Machine-learning estimates, not calculations

monoclinic ordered Hf$_{0.5}$Zr$_{0.5}$O$_2$ in Pc, no. 7, Cu$_{i}$-N$_{O}$ pair, modeled as an ordered alloy by surrogate HSE06 hybrid DFT → complex binding energy (positive = bound) for (N$_{O}$–Cu$_{i}$)$^{5+}$ formed from N$_{O}^{3+}$ + Cu$_{i}^{2+}$ -0.71 eV
rhombohedral AlLaO$_3$, Zr$_{La}$-Hf$_{Al}$ pair by ML-predicted HSE06 hybrid DFT (remark: shallow levels aren't counted) → (+/0) defect level above the top of the valence band 5.22 eV
rutile TiO2 in P42/mnm, La on Ti's site next to N on O's site by ML-predicted HSE06 hybrid DFT → complex binding energy (positive = bound) for (La$_{Ti}$–N$_{O}$)$^{2-}$ formed from La$_{Ti}^{-}$ + N$_{O}^{-}$ -0.32 eV
alpha-Al$_2$O$_3$ in R$\bar{3}$c, no. 167, H$_{i}$-Cu$_{i}$ pair by surrogate HSE06 hybrid DFT → complex binding energy (positive = bound) for neutral defects 4.07 eV
orthorhombic HfO$_2$ in Pca2$_1$, no. 29, H$_{i}$-Be$_{Hf}$ pair by ML-estimated HSE06 hybrid DFT → complex binding energy (positive = bound) for (Be$_{Hf}$–H$_{i}$)$^{3-}$ formed from Be$_{Hf}^{2-}$ + H$_{i}^{-}$ 0.17 eV
β-Ga2O3 in C2/m, As on Ga's site next to interstitial K by ML-estimated HSE06 hybrid DFT (remark: shallow levels aren't counted) → (3+/+) defect level above the top of the valence band 2.45 eV
monoclinic ZrO2 in P21/c, As on O's site next to interstitial F by ML-estimated HSE06 hybrid DFT (remark: shallow levels aren't counted) → (+/0) defect level above the top of the valence band 2.5 eV
zinc-blende SiGe in F-43m, N on Si's site next to P on Ge's site, an ordered alloy by estimated HSE06 hybrid DFT → complex binding energy (positive = bound) for neutral defects 1.53 eV